Output of a DFT surrogate for possibly hypothetical materials:

ML-r²SCAN with hybrid band edges run on InGaAs2–a-Zr0.8Sr0.2O1.8 interface (remark: a learned potential made the glass; this method failed a lab check) finished: electron barrier = 2.6 eV
ML-r2SCAN run on Ca3Al2Ge3O12 garnet, neutral oxygen-site vacancy (VO), O-rich growth conditions finished: formation energy = 4.5 eV
ML-HSE06+SOC run on interface of InxGa1−xSb (x = 0.25) with Al0.5625Ga0.4375As0.3125Sb0.6875, strained to GaSb (110) (remark: this method failed a lab check) finished: electron barrier from the first layer into the second = 0.2 eV
ML-r²SCAN+U and HSE06 run on Li2MnF5 [P21/c] finished: static dielectric constant = 7